Machine-learned estimates follow: all values approximate what the named method would give, and none is a calculation or measurement. Some random noise has been added.

Estimated interface segregation energy for an extra Pt atom between lattice sites at an interface site in the Gd3Si5/SiGe(100) stack (remark: an idealized interface) (estimated r²SCAN): -3.6 eV.
Within estimated r²SCAN, the interfacial dopant segregation energy for a single Ga atom replacing Si at the Si(110) face beneath a layer of YC2 (relaxed from COD 1532420) (remark: an idealized interface) comes to -0.9 eV.
Checked the estimated r²SCAN interfacial segregation energy for an interface between Ag (fcc) and Ge(111) containing Pd at an interstitial site (remark: an idealized interface) and got about -0.9 eV.
Estimated r²SCAN puts the interface segregation energy (lowest-energy interface site minus semiconductor bulk site) for one Cr atom in an interstitial position at the SiGe(100) face beneath a layer of Ga (remark: an idealized interface) at -1.83 eV.
The bulk-to-interface segregation energy for the Zn_Si substitutional defect where Al2O3 meets Si(100) (remark: an idealized interface; a learned potential made the glass), according to estimated r²SCAN, is -0.1 eV.
Estimated r²SCAN puts the interface segregation energy for interstitial Sc at the buried interface of V-covered SiGe(110) (remark: an idealized interface) at -3.31 eV.
Entry for Ge on the Si sublattice placed at the Sn-on-Si(111) interface (remark: an idealized interface): estimated r²SCAN segregation energy (energy change on moving the dopant from inside the semiconductor to its most stable interface site) = 0.02 eV.
For interstitial Pt at the interface of Ge(110) with an overlayer of Re (remark: an idealized interface), the estimated r²SCAN bulk-to-interface segregation energy is about -2.4 eV.
Note that the estimated r²SCAN interface segregation energy (referenced to the dopant inside the semiconductor, negative if the best interface site attracts it) for the Zn_Si substitutional defect sitting between the SrSi film and the Si(110) surface (remark: an idealized interface) is -2.19 eV.
Here the segregation energy (minimum dopant energy over interface sites minus its energy within the semiconductor) for a single Nb interstitial at the interface between Mo2B (relaxed from COD 1511240) and Si(100) (remark: an idealized interface) is given by estimated r²SCAN as -2.27 eV.
For the energy of segregation (dopant at the optimal interface site minus dopant in the semiconductor) for an interstitial Mn atom located at the SiGe(100)/HfO1.22N0.52 boundary (remark: an idealized interface; a learned potential made the glass), the estimated r²SCAN value is about -0.7 eV.
For Zn on the Ge sublattice at the interface that Ge(100) forms with LaGe (relaxed from COD 7222537) (remark: an idealized interface), estimated r²SCAN gives the energy of segregation (dopant at the optimal interface site minus dopant in the semiconductor) as -1.0 eV.
The predicted interfacial dopant segregation energy for Ru at an interstitial site at the interface of Si(111) with an overlayer of TiCu2Al (remark: an idealized interface), using estimated r²SCAN, is about -1.9 eV.
Estimated r²SCAN predicts the segregation energy (best interface site versus semiconductor bulk, negative values favour pile-up) for an interface between VGe2 and Ge(110) containing an interstitial Sc atom (remark: an idealized interface) to be -2.9 eV.
Going by estimated r²SCAN, the best-site segregation energy (interface minus semiconductor interior) for a single W interstitial at the plane of contact between ScNiGa2 and Si(100) (remark: an idealized interface) should be about -2.3 eV.
With estimated r²SCAN, the interfacial dopant segregation energy for the N_Si substitutional defect in the interfacial region of K/Si(111) (remark: an idealized interface) is -2.3 eV.
